Surrogate-model predictions for possibly hypothetical materials

We ran ML-r²SCAN on Fe/BAs(001) and found that its interfacial energy is 3.45 J m⁻².
We ran ML-r²SCAN on LaPd₃/GaN(000-1) and found that its interfacial energy is 1.16 J m⁻².
We ran ML-r²SCAN on Ti₃SiC₂/ZnS(001) and found that its interfacial energy is -1.56 J m⁻².
We ran ML-r²SCAN on ScPt₃/β-Ga₂O₃(001) and found that its interfacial energy is 0.56 J m⁻².
We ran ML-r²SCAN on MoAl₅/Ga₂AsSb(110) and found that its interfacial energy is 1.05 J m⁻².
We ran ML-r²SCAN on ScIr/InAlAs₂(001) and found that its interfacial energy is 0.51 J m⁻².
When Mo₂N/Si(110), with Bi segregated at the interface is calculated with ML-r²SCAN, the interfacial energy is 1.14 J m⁻².
We ran ML-r²SCAN on YH₂/4H-SiC(000-1) and found that its interfacial energy is 1.62 J m⁻².
When TiAl/AlN(10-10) is calculated with ML-r²SCAN, the interfacial energy is 1.90 J m⁻².
When NbPd₃/Ge(111) is calculated with ML-r²SCAN, the interfacial energy is 0.22 J m⁻².
We ran ML-r²SCAN on TiNi/CdS(0001) and found that its interfacial energy is -0.79 J m⁻².
We ran ML-r²SCAN on ZrRuSi/GaAs(100) and found that its interfacial energy is 0.69 J m⁻².